TaS2Br2 bilayer | ML-r²SCAN+rVV10 (remark: this method failed a lab check) | separation work: 0.224 J m-2
bilayer CuSe | ML-r²SCAN+rVV10 (remark: this method failed a lab check) | separation work: 0.374 J m-2
bilayer MnSb2S4 | ML-r²SCAN+rVV10 (remark: this method failed a lab check) | separation work: 0.329 J m-2
Sn2FeI10 bilayer | ML-r²SCAN+rVV10 (remark: this method failed a lab check) | separation work: 0.210 J m-2
bilayer Cu3S2O6Cl2 | ML-r²SCAN+rVV10 (remark: this method failed a lab check) | separation work: 0.252 J m-2
2L-P2S3 (SG 2) | ML-r²SCAN+rVV10 (remark: this method failed a lab check) | separation work: 0.231 J m-2
bilayer Sb2LiF12 | ML-r²SCAN+rVV10 (remark: this method failed a lab check) | separation work: 0.269 J m-2
TaRuSe4 bilayer | ML-r²SCAN+rVV10 (remark: this method failed a lab check) | separation work: 0.360 J m-2
WAg2Se4 bilayer | ML-r²SCAN+rVV10 (remark: this method failed a lab check) | separation work: 0.280 J m-2
PdSO3 bilayer | ML-r²SCAN+rVV10 (remark: this method failed a lab check) | separation work: 0.309 J m-2
bilayer PtTeBr4 | ML-r²SCAN+rVV10 (remark: this method failed a lab check) | separation work: 0.237 J m-2
bilayer Th2CuSe4 | ML-r²SCAN+rVV10 (remark: this method failed a lab check) | separation work: 0.328 J m-2
RuOCl2 bilayer | ML-r²SCAN+rVV10 (remark: this method failed a lab check) | separation work: 0.270 J m-2
TaSe2 bilayer | ML-r²SCAN+rVV10 (remark: this method failed a lab check) | separation work: 0.359 J m-2
Zr2SiSTe2 bilayer | ML-r²SCAN+rVV10 (remark: this method failed a lab check) | separation work: 0.383 J m-2
ZrTeSe bilayer | ML-r²SCAN+rVV10 (remark: this method failed a lab check) | separation work: 0.295 J m-2